Estimates, from a fitted model

For each compound: ML-estimated E_g [eV]; ML-estimated thermal conductivity κ [W m⁻¹ K⁻¹]; ML-estimated high-frequency dielectric constant; ML-estimated formation enthalpy [eV per atom]; ML-estimated highest phonon frequency [cm-1]
Al2I4O13 is 4.44 1.89 3.65 -1.1 907
orthorhombic GeBCO4 (Pnma, orthorhombic) is 5.03 5.2 2.62 -1.8 1687
K2ZnGe3O8 is 4.95 2.27 2.67 -2.0 918
tetragonal Na2.55Rb0.45IO3 (P42/mnm, tetragonal) is 3.49 1.07 2.81 -1.4 656
ZnO0.89F0.11 is 3.46 10.4 3.49 -1.8 622
Cs3V2Ag3Te8 is 0.71 0.51 7.3 -0.58 272
Tl2.95Na0.05SeH is 0.95 2.24 10.7 -0.14 663
Fe0.9Ru0.1Si2 is 0.71 12.8 21.9 -0.35 511
Sr0.64Zn0.36O is 4.10 2.43 3.66 -2.6 594
K3AgGe0.03Sn2.97Se8 is 1.79 0.54 5.9 -0.74 255
RbBe4Cr4In5S18 is 1.72 1.63 6.4 -0.9 540
Zn(LaO3)2 is 3.89 2.78 4.10 -2.5 787
Cs2As is 0.51 0.52 6.9 -0.56 184
ordered RbTe0.5S1.5 is 2.26 0.70 4.31 -0.8 385
YbO3Rh is 1.72 5.6 7.2 -2.3 620
Na2AsBr6 is 2.19 0.65 3.97 -1.0 252
Ti0.9Zr0.1Se2 is 0.08 3.03 15.2 -1.2 307
cubic Zn0.67Mn0.33Se (F-43m, cubic) is 2.90 3.63 5.9 -0.9 229
ZnSiAg2Te4 (Pc) is 1.61 0.64 8.4 -0.25 350
LiFeSi1.94Ge0.06O6 is 2.87 5.7 3.23 -2.7 1083
YbNa(IrO4)2 is 0.72 3.82 9.4 -1.5 754
AgBS2 (P3m1) is 2.91 1.18 6.2 -0.35 790
Ga3Te1.9Se1.1 is 1.60 6.4 8.4 -0.64 295
LaV2SbO8 is 2.23 2.23 4.25 -2.6 910
triclinic Li2W1.85Mo0.15O7 (P-1, triclinic) is 3.72 2.02 3.70 -2.3 1014
Cs2NaBiBr0.57I5.43 is 1.91 0.245 4.52 -1.2 156
SmAl0.3Nd0.7CdO4 is 3.84 1.56 4.22 -3.0 661
tetragonal ordered Cd0.75Hg0.25Te (I-42m, tetragonal) is 0.79 1.44 8.3 -0.41 154
Cs2Mn3Se4 is 2.41 1.04 4.81 -1.1 243
Sn0.66Ge0.34Se is 0.93 0.90 15.1 -0.41 209
Sr0.96Eu0.04Al12O19 is 7.42 8.1 3.07 -3.5 895
Rb0.8Na1.2C2O4 is 4.10 1.63 2.36 -1.7 1644